Estimated by a model fitted to DFT

P42/mmc PtS(101) on Fm-3m MnO(100) | ML-estimated r²SCAN+rVV10 | work of separation (WoS): 0.9 J/m2
Ta4N5(001) (I4/m)/ZrC(100) (Fm-3m) | ML-estimated r²SCAN+rVV10 | work of separation (WoS): 2.7 J/m2
Ti3AlC(100) (Pm-3m)/Ni3P(110) (I-4) | ML-estimated r²SCAN+rVV10 | work of separation (WoS): 3.9 J/m2
Pm-3m PrCd(111) on P-3m1 MgO2H2(0001) | ML-estimated r²SCAN+rVV10 (remark: this method failed a lab check: work of separation) | work of separation (WoS): 0.9 J/m2
AlN(10−10)/Hf(0001) interface | ML-estimated r²SCAN+rVV10 (remark: this method failed its lab check) | interfacial cleavage energy: 2.8 J/m2
I4/mcm Nb5Ge3(110) on Pm-3m AuZn(110) | ML-estimated r²SCAN+rVV10 | work of separation (WoS): 3.2 J/m2
P6422 TaSi2(10-10) on Pm-3n Nb3Te(110) | ML-estimated r²SCAN+rVV10 | work of separation (WoS): 4.8 J/m2
NbTe4(110) (P4/mcc)/Ta(110) (Im-3m) | ML-estimated r²SCAN+rVV10 | work of separation (WoS): 2.6 J/m2
Pm-3n Nb3Sn(111) on Fd-3m Bi2Ru2O7(111) | ML-estimated r²SCAN+rVV10 | work of separation (WoS): 4.1 J/m2
W2C(111)/Ca(001) interface | ML-estimated r²SCAN+rVV10 (remark: this method has passed no lab check, and failed one on pairs that react) | interfacial cleavage energy: 2.4 J/m2
Fm-3m Fe3Si(111) on P-3m1 MgI2(0001) | ML-estimated r²SCAN+rVV10 (remark: this method failed a lab check: work of separation) | work of separation (WoS): 0.3 J/m2
TiRe(100) (Pm-3m)/LaAsTe(101) (Pnma) | ML-estimated r²SCAN+rVV10 (remark: this method failed a lab check: work of separation) | work of separation (WoS): 2 J/m2